Machine-learning estimates, not calculations

Q: What does estimated r2SCAN+rVV10 give for a strontium nitride bromide (101̄4) (R3̄m)/BaCu₂Se₂(001) (Pnma) stack?
A: The interfacial work of separation is 1.3 J m⁻².

Task: estimate the estimated r2SCAN+rVV10 result for a MnIr(110) (P4/mmm)/titanium diselenide (0001) (P3̄m1) stack.
Answer: interfacial work of separation 1.6 J m⁻²

Q: What does estimated r2SCAN+rVV10 give for vanadium(110) bonded to molybdenum disilicide (110) (remark: this method has passed no lab check, and failed one on pairs that react)?
A: The interfacial work of separation is 4.9 J m⁻².

Task: estimate the estimated r2SCAN+rVV10 result for P4/mmm MnPt(110) on P63/mmc Na3Sb(0001) (remark: this method failed a lab check: work of separation).
Answer: interfacial work of separation 1.1 J m⁻²

Task: estimate the estimated r2SCAN+rVV10 result for osmium(0001) bonded to lanthanum aluminate (101̄0) (remark: this method failed a lab check: a work of adhesion's change between two substrates).
Answer: interfacial work of separation 1.2 J m⁻²

Task: estimate the estimated r2SCAN+rVV10 result for a strontium zirconate (100) (Pm3̄m)/KDyS₂(101̄4) (R3̄m) stack.
Answer: interfacial work of separation 1.5 J m⁻²

Task: estimate the estimated r2SCAN+rVV10 result for I4/mmm Ba3In2O6(001) on I-4 ZnIn2Te4(100).
Answer: interfacial work of separation 0.4 J m⁻²

Task: estimate the estimated r2SCAN+rVV10 result for P4mm BaTiO3(110) on Pnma CaSnO3(001).
Answer: interfacial work of separation 2.8 J m⁻²

Task: estimate the estimated r2SCAN+rVV10 result for a magnesium bismuthate (110) (P4₂/mnm)/thallium bromide (110) (Pm3̄m) stack.
Answer: interfacial work of separation 0.8 J m⁻²

Task: estimate the estimated r2SCAN+rVV10 result for a tungsten(110) (Pm3̄n)/holmium oxide (110) (Ia3̄) stack (remark: this method failed a lab check: work of separation).
Answer: interfacial work of separation 2.5 J m⁻²

Q: What does estimated r2SCAN+rVV10 give for a scandium monogermanide (001) (Cmcm)/lanthanum borate (101) (Pnma) stack (remark: this method failed a lab check: work of separation)?
A: The interfacial work of separation is 1.1 J m⁻².

Q: What does estimated r2SCAN+rVV10 give for P42/mnm IrO2(110) on Cmcm TaB(010)?
A: The interfacial work of separation is 5.3 J m⁻².